amorphous Mo61Ti14B25 by ML-r2SCAN (remark: a learned potential made the glass; the modulus is about 15% above a fully relaxed glass's) => Young's modulus 208 GPa